At the ML-r2SCAN meta-GGA level, PrK$_{4}$As$_{2}$ (P4$_{2}$/mnm, no. 136) (remark: 4f levels left out) shows an estimated band gap of 0.00 eV. At the ML-r2SCAN meta-GGA level, Sn3GeO6 (R3) shows an ε(0) of 11.5. According to ML-r2SCAN meta-GGA, La$_{7}$LuIn$_{2}$GaW(21$\bar{3}$1) (R3m, no. 160) has an electron work function of 2.89 eV. At the ML-r2SCAN meta-GGA level, Co$_{5}$NiRu$_{11}$Au$_{5}$ (P$\bar{3}$m1, no. 164) shows an ω$_{p}$ of 4.35 eV.